* As2GeO4 (P2_1/c, monoclinic): ML-r2SCAN effective hole mass 1.93 mₑ